Machine-learning estimates, not calculations

According to ML-predicted r2SCAN+rVV10, Pb(111)/Mo-terminated MoB2(0001) (remark: this method has passed no lab check, and failed one on pairs that react) has a work of separation W_sep of 2.52 J/m².
According to ML-predicted r2SCAN+rVV10, HfSiS(001)/MnSb(10-10) has a work of separation W_sep of 0.32 J/m².
At the ML-predicted r2SCAN+rVV10 level, Pnma SrGd2O4(001) on Fm-3m K2SnCl6(110) shows a work of separation W_sep of 0.61 J/m².
According to ML-predicted r2SCAN+rVV10, TaN(10-10) (P-6m2)/PbBrF(001) (remark: this method failed a lab check: work of separation) has a work of separation W_sep of 0.34 J/m².
According to ML-predicted r2SCAN+rVV10, RhTe(10-11)/KDyS2(0001) (remark: this method failed a lab check: work of separation) has a work of separation W_sep of 0.41 J/m².
According to ML-predicted r2SCAN+rVV10, P4/mmm NbIr(110) on P63/mmc ZrNi3(10-10) has a work of separation W_sep of 4.79 J/m².
According to ML-predicted r2SCAN+rVV10, Sn(101)/K2PtCl6(111) (remark: this method failed a lab check: work of separation) has a work of separation W_sep of 0.41 J/m².
At the ML-predicted r2SCAN+rVV10 level, SrZn2P2(10-11)/CaZn2P2(10-11) shows a work of separation W_sep of 1.32 J/m².
At the ML-predicted r2SCAN+rVV10 level, MnPt(110)/hexagonal MoTe2(0001) (remark: this method failed a lab check: work of separation) shows a work of separation W_sep of 1.05 J/m².
According to ML-predicted r2SCAN+rVV10, VNi3(001)/Bi2MgO6(100) (remark: this method failed a lab check: work of separation) has a work of separation W_sep of 5.39 J/m².
At the ML-predicted r2SCAN+rVV10 level, HgCdTe2(100) [zincblende (110)]/SrNiF6(10-10) shows a work of separation W_sep of 0.66 J/m².
At the ML-predicted r2SCAN+rVV10 level, body-centered cubic W(110)/HoTl(110) shows a work of separation W_sep of 3.33 J/m².
At the ML-predicted r2SCAN+rVV10 level, Rh(001)/MoN(10−10) (remark: this method has passed no lab check, and failed one on pairs that react) shows a work of separation W_sep of 3.79 J/m².
At the ML-predicted r2SCAN+rVV10 level, Au(110)/orthorhombic perovskite BaTiO3(010) (remark: this method failed a lab check: work of separation) shows a work of separation W_sep of 0.93 J/m².
At the ML-predicted r2SCAN+rVV10 level, Mo2C(010)/NiMnSb(110) shows a work of separation W_sep of 3.24 J/m².
At the ML-predicted r2SCAN+rVV10 level, Mg(10-10)/LaZn5(11-21) shows a work of separation W_sep of 1.83 J/m².
According to ML-predicted r2SCAN+rVV10, P4/mmm Sr2Nb5O9(001) on P-62m SrAs(10-10) (remark: this method failed a lab check: work of separation) has a work of separation W_sep of 1.27 J/m².
At the ML-predicted r2SCAN+rVV10 level, Nb(110)/MoN(0001) (remark: this method has passed no lab check, and failed one on pairs that react) shows a work of separation W_sep of 4.98 J/m².
At the ML-predicted r2SCAN+rVV10 level, Ru2B3(10-10)/KLaS2(10-14) (remark: this method failed a lab check: work of separation) shows a work of separation W_sep of 1.34 J/m².
According to ML-predicted r2SCAN+rVV10, La(111) on B2O3(01−11) (trigonal boria structure) (remark: this method failed a lab check: a work of adhesion's change between two substrates) has a work of separation W_sep of 0.84 J/m².
According to ML-predicted r2SCAN+rVV10, VIr3(100)/hexagonal GaN(11-20) (remark: this method failed a lab check: work of separation) has a work of separation W_sep of 4.16 J/m².
At the ML-predicted r2SCAN+rVV10 level, AuSn(0001)/BeSe(100) (remark: this method failed a lab check: work of separation) shows a work of separation W_sep of 1.13 J/m².
According to ML-predicted r2SCAN+rVV10, Pd4S(001)/ZrB12(100) has a work of separation W_sep of 4.15 J/m².
At the ML-predicted r2SCAN+rVV10 level, P4/nmm InBi(001) on Fm-3m ScS(100) shows a work of separation W_sep of 0.52 J/m².